Surrogate-model predictions

1. LuRh2(110) covered by Ti3SiC2(0001): estimated r²SCAN+rVV10 ideal work of separation (W_sep) 5.24 J m⁻²
2. Os(0001) covered by V6C5(0001): estimated r²SCAN+rVV10 ideal work of separation (W_sep) 5.81 J m⁻²
3. TiSi2(111) (Fddd) covered by Pd2Ge(10-10): estimated r²SCAN+rVV10 ideal work of separation (W_sep) 2.72 J m⁻²
4. SrIn2P2(0001) covered by trigonal La2O3(01-11): estimated r²SCAN+rVV10 ideal work of separation (W_sep) 1.26 J m⁻²